Estimates, from a fitted model

# ML-estimated static dielectric constant; ML-estimated formation enthalpy [eV/atom]
MnMgY2O6: 16.8, -3.2
EuGeO3: 13.3, -2.6
TiLiAsO5: 16.7, -2.4
Tb2NbAlO7: 21.1, -3.5
BaCa2SO6: 11.7, -2.9
Nb2Mg2O7: 15.6, -3.0
KAsH2Se4: 9.2, -0.37
CeTiNbO6: 38.4, -3.4
ZrK2Si3S9: 10.9, -1.3
PdPr2SrO5: 22.8, -2.9
Na3CdF5: 6.0, -2.8
NbSnEuO6: 21.1, -2.9
Al3SmCa2O8: 11.4, -3.5
Ba0.7Cd0.3F2: 11.2, -3.6
IrSrSiO5: 13.0, -2.4
SrTi0.8Ge0.2O3: 128, -3.3
Cl4KSc: 7.0, -2.4
Ba0.04Be1.96InTaS0.02O6.06: 17.6, -2.8
GaSmS3: 15.8, -1.7
SrMg2S3O12: 6.9, -2.3
Co0.95Fe0.05F2: 5.9, -2.3
Mg3Ca10P2O18: 11.1, -3.3
Ag2NiNa4Ge3O10: 8.1, -1.7
KBiMoWO8: 25.0, -2.0